- hexagonal MoW2S6 (#187), substitutional selenium impurity at the sulfur site (SeS), Δμ at the growth limit of lowest defect ΔHf: ML-r²SCAN with HSE06 band edges (remark: further charges may be stable) defect formation energy at mid-gap 0.0 eV
- Cu2NiGe (Pmmn): ML-r²SCAN+rVV10 estimated bandgap energy 0.0 eV
- rhombohedral Nb6SrK2Cl18 (#148): ML-HSE06 estimated bandgap energy 1.7 eV
- monoclinic ordered Sn0.5Si0.5O2 (#13), v_Sn migration, ion charge: 3, path: the easiest: ML-HSE06 on a learned potential's paths migration energy barrier 2.4 eV
- glassy 59In2O3-29.1SiO2-12Al2O3 (mol%): ML-r2SCAN (remark: a learned potential made the glass) ε(0) 13
- Rb2TlGaO4 (Cc): ML-r2SCAN me* 0.4 m_0
- I-43d Bi4Ge3O12(100) on Pnma Ba3GeO(010): ML-r²SCAN+rVV10 with HSE06 band edges valence-band offset (Bi4Ge3O12 minus Ba3GeO) -3.2 eV
- cubic Th3CaP4 (#221): ML-r2SCAN intrinsic resistivity at 300 K 18 uOhm cm